Surrogate-model predictions

- Ba(110) on Al2SiO5(001) (andalusite structure): ML-estimated r²SCAN+rVV10 (remark: this method failed a lab check: a work of adhesion's change between two substrates) W_sep 1.43 J m⁻²
- P213 CoSi(100) on Im-3m Ta(110): ML-estimated r²SCAN+rVV10 W_sep 4.53 J m⁻²
- film of V3B2(100) on Pt(110): ML-estimated r²SCAN+rVV10 W_sep 6.19 J m⁻²
- film of CuBr(100) on InVO4(011): ML-estimated r²SCAN+rVV10 W_sep 0.9 J m⁻²
- film of YMg(110) on Ti2GaN(0001): ML-estimated r²SCAN+rVV10 W_sep 3.08 J m⁻²
- Fm-3m ScB12(100) on P-31c Ti3O(10-11): ML-estimated r²SCAN+rVV10 W_sep 4.8 J m⁻²
- film of Rb2P3(111) on cubic C(111): ML-estimated r²SCAN+rVV10 W_sep 1.6 J m⁻²
- film of MgSiN2(100) on GaTe(20-1): ML-estimated r²SCAN+rVV10 W_sep 0.4 J m⁻²
- Immm Nb3B4(001) on Im-3m Na(100): ML-estimated r²SCAN+rVV10 W_sep 1.23 J m⁻²
- film of V3B2(201) on AgBr(100): ML-estimated r²SCAN+rVV10 (remark: this method failed a lab check: work of separation) W_sep 1.75 J m⁻²
- film of TaRu(101) on NiF2(100): ML-estimated r²SCAN+rVV10 (remark: this method failed a lab check: work of separation) W_sep 2.15 J m⁻²
- Pm-3m ThTe(110) on Im-3m W(110): ML-estimated r²SCAN+rVV10 W_sep 2.96 J m⁻²
- R-3m Y2C(0001) on P63/mmc RhTe(10-11): ML-estimated r²SCAN+rVV10 W_sep 2.84 J m⁻²
- Pnma PdSi(101) on Fm-3m Li2S(111): ML-estimated r²SCAN+rVV10 (remark: this method failed a lab check: work of separation) W_sep 0.6 J m⁻²
- film of ZnFe2O4(100) on BaSnO3(100): ML-estimated r²SCAN+rVV10 W_sep 1.96 J m⁻²
- film of Na(110) on SrAu2O4(100): ML-estimated r²SCAN+rVV10 (remark: this method failed a lab check: work of separation) W_sep 2.77 J m⁻²
- CuAu(101) on C(0001) (graphite structure): ML-estimated r²SCAN+rVV10 (remark: this method failed its lab check) W_sep 0.45 J m⁻²
- film of CoAl(100) on GeSe(001): ML-estimated r²SCAN+rVV10 (remark: this method failed a lab check: work of separation) W_sep 3.27 J m⁻²
- film of Pb(100) on Pd7Se2(10-1): ML-estimated r²SCAN+rVV10 W_sep 1.99 J m⁻²
- film of Si(100) on BaSrTi2O6(100) [perovskite (110)]: ML-estimated r²SCAN+rVV10 W_sep 1.6 J m⁻²
- film of LaSb(100) on BaNiF6(11-20): ML-estimated r²SCAN+rVV10 (remark: this method failed a lab check: work of separation) W_sep 2.7 J m⁻²
- film of TiAl3(001) on TaIr3(100): ML-estimated r²SCAN+rVV10 W_sep 6.55 J m⁻²
- film of NbC(100) on Si2N2O(110): ML-estimated r²SCAN+rVV10 (remark: this method failed a lab check: work of separation) W_sep 1.33 J m⁻²
- film of FeB(110) on LuRh2(110): ML-estimated r²SCAN+rVV10 W_sep 4.28 J m⁻²
- film of Ti(0001) on AgLaOS(001): ML-estimated r²SCAN+rVV10 (remark: this method failed a lab check: work of separation) W_sep 2.53 J m⁻²
- I4/m Ti5Se4(110) on Fm-3m Al(100): ML-estimated r²SCAN+rVV10 W_sep 1.16 J m⁻²
- film of YbIn(110) on cubic C(110): ML-estimated r²SCAN+rVV10 (remark: this method failed a lab check: work of separation) W_sep 2.89 J m⁻²
- film of MgAl2O4(100) on ZnSb(100): ML-estimated r²SCAN+rVV10 W_sep 0.99 J m⁻²
- film of MnGa(001) on Co2MnGa(110): ML-estimated r²SCAN+rVV10 W_sep 4.23 J m⁻²
- film of Hf2N2S(01-11) on Y3GaO6(110): ML-estimated r²SCAN+rVV10 W_sep 1.15 J m⁻²
- film of V3Ge(110) on cubic ZnS(110): ML-estimated r²SCAN+rVV10 (remark: this method failed a lab check: work of separation) W_sep 2.61 J m⁻²
- film of Be(0001) on LuS(100): ML-estimated r²SCAN+rVV10 W_sep 2.14 J m⁻²